Surrogate-model predictions

{"formula": "LaCuO3 (01-12) on barium oxide (100)", "xc": "estimated r²SCAN+rVV10", "remark": "this method failed a lab check: work of separation", "ideal work of separation [J/m²]": 2.7}
{"formula": "arsenic (0001) on tellurium dioxide (110)", "xc": "estimated r²SCAN+rVV10", "remark": "this method failed a lab check: work of separation", "ideal work of separation [J/m²]": 0.3}